# Learned estimates of DFT results for possibly hypothetical materials (not calculations)

Compound  Method  Unrelaxed interfacial cleavage energy [J/m²]
monolayer WSe2 on Ca2N  ML-r²SCAN+rVV10  1.44
monolayer tin diselenide supported on gallium (010)  ML-r²SCAN+rVV10  4.60
monolayer antimony telluride supported on zirconium ditelluride  ML-r²SCAN+rVV10  0.26
monolayer h-BN supported on titanium nitride (110)  ML-r²SCAN+rVV10  0.73
monolayer tungsten disulfide supported on cobalt disilicide (111)  ML-r²SCAN+rVV10  0.36
monolayer BiOI on MoSi2(110)  ML-r²SCAN+rVV10  0.59
monolayer PbI2 on AuAl2(111)  ML-r²SCAN+rVV10  0.26
monolayer lead iodide supported on rhodium (111)  ML-r²SCAN+rVV10  0.70